Estimated by a model fitted to DFT

{"formula": "Pm-3m TiRu(111) on Pnma GdAlO3(100)", "xc": "ML-r²SCAN+rVV10", "remark": "this method failed a lab check: work of separation", "work of separation [J/m²]": 2.4}
{"formula": "orthorhombic GeAsSe(001)/orthorhombic Ba2ZnSb2(010)", "xc": "ML-r²SCAN+rVV10", "work of separation [J/m²]": 0.5}
{"formula": "L12 ThRh3(110)/cubic CsPbF3(100)", "xc": "ML-r²SCAN+rVV10", "remark": "this method failed a lab check: work of separation", "work of separation [J/m²]": 1.7}
{"formula": "WC-type ZrTe(10-10)/orthorhombic Ru5Si3(110)", "xc": "ML-r²SCAN+rVV10", "work of separation [J/m²]": 2}
{"formula": "AlB2-type ThNi2(0001)/tetragonal Hf2Si(211)", "xc": "ML-r²SCAN+rVV10", "work of separation [J/m²]": 4.7}
{"formula": "fcc Pt(100)/orthorhombic SrNbO3(101)", "xc": "ML-r²SCAN+rVV10", "work of separation [J/m²]": 3.3}
{"formula": "tetragonal TaMoN(001)/tetragonal ZrAl3(001)", "xc": "ML-r²SCAN+rVV10", "work of separation [J/m²]": 2}
{"formula": "hexagonal La(0001)/TiSi2(010) (Cmcm)", "xc": "ML-r²SCAN+rVV10", "work of separation [J/m²]": 3.1}
{"formula": "monoclinic Ni3Sn4(20-1)/bcc V(100)", "xc": "ML-r²SCAN+rVV10", "work of separation [J/m²]": 3.6}
{"formula": "Pm-3m SrHg(100) on Fd-3m ZnAl2O4(110)", "xc": "ML-r²SCAN+rVV10", "remark": "this method failed a lab check: work of separation", "work of separation [J/m²]": 1.5}
{"formula": "tetragonal Ca2ZnN2(110)/scheelite CaWO4(101)", "xc": "ML-r²SCAN+rVV10", "work of separation [J/m²]": 1.1}
{"formula": "tetragonal ZnF2(101)/cubic Rb2S(111)", "xc": "ML-r²SCAN+rVV10", "work of separation [J/m²]": 0.4}
{"formula": "Pm-3m Sc3InN(100) on Pm-3m Ni3Si(100)", "xc": "ML-r²SCAN+rVV10", "work of separation [J/m²]": 3.9}
{"formula": "tetragonal TiAl(001)/cubic Si(110)", "xc": "ML-r²SCAN+rVV10", "remark": "this method failed a lab check: work of separation", "work of separation [J/m²]": 4.4}
{"formula": "NaCl-type HoN(100)/trigonal CaCd2Sb2(0001)", "xc": "ML-r²SCAN+rVV10", "work of separation [J/m²]": 0.7}
{"formula": "body-centered tetragonal In(101)/orthorhombic LaGaO3(110)", "xc": "ML-r²SCAN+rVV10", "remark": "this method failed a lab check: work of separation", "work of separation [J/m²]": 0.8}